Estimates, from a fitted model

For each compound: ML-estimated lattice part of the thermal conductivity [W/(m K)]; ML-estimated Debye temperature [kelvin]; ML-estimated thermal conductivity [W/(cm K)]; ML-estimated volume per atom [Å³]
Co6CdGe4: 2.96, 397, 0.15, 13.27
BaKAs: 1.08, 183, 0.011, 35.9
Ge0.99Ti0.02Te0.92Se0.08 (#160): 1.30, 214, 0.012, 27.0
Ir2CuHf6: 5.4, 195, 0.11, 18.99
Bi2Cd2Ca (#164): 1.05, 157, 0.013, 29.8
Co0.64As2Ru0.36 (#58): 12.9, 446, 0.09, 15.90
CeNi0.8P1.95Sb0.08: 4.41, 360, 0.028, 18.44
CuIn0.59Al0.41Te2 (I-42d): 4.07, 207, 0.028, 28.4